Estimated by a model fitted to DFT

[surrogate r2SCAN] C (Fd-3m), Y migration by the interstitial mechanism, diamond-cubic, charge +3: hopping barrier for long-range diffusion = 2.7 eV
[ML-r2SCAN] SiO2 (P3221), C interstitial carrying total charge +2, α-quartz: hopping barrier for long-range diffusion = 1.52 eV
[ML-r2SCAN] CaF2 (Fm-3m), As migration by the vacancy mechanism, fluorite-type, on F's site, paired with a vacancy of F, charge +1: diffusion barrier = 1.91 eV
[ML-predicted HSE06] 3C-SiC, S on C moving with a neighbouring V_C [0]: hopping barrier for long-range diffusion = 4.27 eV
[surrogate r2SCAN] ZnSe (F-43m), Si migration by the vacancy mechanism, zinc-blende, on Zn's site, paired with a vacancy of Zn, charge 0: migration barrier = 1.95 eV
[ML-predicted r2SCAN] SrTiO3 (I4/mcm), Ni in interstitial configuration [+2], tetragonal: migration barrier = 1.81 eV
[surrogate r2SCAN] Si (Fd-3m), Fe migration by the vacancy mechanism, diamond-cubic, on Si's site, paired with a vacancy of Si, charge +3: diffusion barrier = 1.66 eV
[ML-predicted HSE06] zinc-blende AlAs, Ga_Al–V_Al complex carrying total charge -3: hopping barrier for long-range diffusion = 2.04 eV
[ML-estimated r2SCAN] zircon, ZrSiO4, +1 state of Fe interstitial: migration enthalpy = 0.44 eV
[estimated r2SCAN] litharge-type SnO, interstitial Cr atoms [+2]: migration enthalpy = 0.72 eV
[surrogate r2SCAN] Y2O3 (Ia-3), B(i) with charge +3, bixbyite: hopping barrier for long-range diffusion = 1.89 eV
[surrogate HSE06] zinc-blende ZnS, Ta interstitial in charge state +2: rate-limiting migration barrier = 1.3 eV
[estimated HSE06] GeO2 (P3121), interstitial Sb atom in the +1 charge state, α-quartz: migration enthalpy = 0.88 eV
[ML-r2SCAN] BeO, diffusing Cr interstitials carrying total charge +3, wurtzite: migration barrier = 2.05 eV
[surrogate HSE06] monoclinic ZrO2, diffusing Nb interstitials [+5]: migration enthalpy = 2.13 eV
[ML-r2SCAN] TiO2 (I41/amd), Ta migration by the interstitial mechanism, anatase, charge +3: diffusion barrier = 1.77 eV